Machine-learning estimates, not calculations

Crystal, System, Functional, Binding energy of the -3 complex [eV]
monoclinic HfO2, Na_Hf-Sn_Hf pair, ML-estimated HSE06, 0.18